Surrogate-model predictions

{"formula": "P63/mcm Mn5Ge3(10-10) on Pbcn Mo2C(010)", "xc": "ML-estimated r²SCAN+rVV10", "work of separation [J/m²]": 3.45}
{"formula": "film of HoTe(100) on PtSi(100)", "xc": "ML-estimated r²SCAN+rVV10", "work of separation [J/m²]": 1.85}